These calculated values have been blurred a little, so none is exact.

If you need the free energy of segregation to grain boundaries for Ge in the W matrix (T = 400 K), approximate r²SCAN gives -1.32 eV.
In the approximate r²SCAN description of nickel hopping between interstitial positions in rhombohedral LAO (R3̄c, q = +2) (remark: At the highest saddle the closed shell isn't the lowest electronic state; If the spin changes on the way, to 2 unpaired electrons, the barrier in r2SCAN could be as low as 2.36 eV; If the spin changes on the way, to 2 unpaired electrons, the barrier in HSE06 could be as low as 2.08 eV), the migration barrier (along [1 2 -1]) is 3.2 eV.
Next is the Si-on-Ga or Si-on-In substitutional defect at the interface of In₀.₂₅Ga₀.₇₅As on (001) GaAs (1.56×10¹⁴ cm⁻²), where approximate HSE puts the segregation energy (from the interior of GaAs) at about -0.10 eV.
For the lowest energy found relative to the nearest pair (charge -3, 4.56 Å apart) for strontium at the zirconium position paired with lanthanum at the zirconium position in monoclinic zirconium dioxide (P2₁/c), the approximate r²SCAN value is about 0.0 eV.
What does approximate r²SCAN give for the solute-vacancy binding energy (positive if they attract) of migration of the In_Ti–Va_Ti pair in hcp titanium (P6₃/mmc)? 0.14 eV.
In approximate r²SCAN, the upper bound on the migration barrier (in all three dimensions) associated with zinc hopping between interstitial positions in wurtzite beryllium oxide (P6₃mc, q = +2) is about 1.65 eV.
We report the approximate HSE binding energy (positive if they attract) (between neutral defects) for Na on Cu's site next to a vacancy of O in Cu2O (Pn-3m) as about -0.56 eV.
